CuGa₇Si₈O₂₈ (space group P1)
functional: ML-r²SCAN
electron effective mass m*: 18 m0